- ordered ScTa0.1Nb0.9O4 (P2, No. 3): ML-r²SCAN high-frequency dielectric constant 5.0
- BaNb2O4 (Pmmn, No. 59): ML-r²SCAN ε_∞ (r2SCAN) 8
- Na3Ca6PaSnTe11 (C2/m, No. 12): ML-r2SCANh high-frequency dielectric constant 6.5
- MgThV2O8 (Pc, No. 7): ML-HSE06, on the structure from r2SCAN+U high-frequency dielectric constant 3.9
- LiZr4Tl6AgS12 (P1): ML-r²SCAN ε_∞ (r2SCAN) 8
- Sr4SiSe2 (P63/mmc): ML-HSE06 high-frequency dielectric constant 7.7
- Cs4CdBi2 (R-3m): ML-r²SCAN high-frequency dielectric constant 5.6
- GdBiTe3 (P21/m): ML-r²SCAN ε_∞ (r2SCAN) 12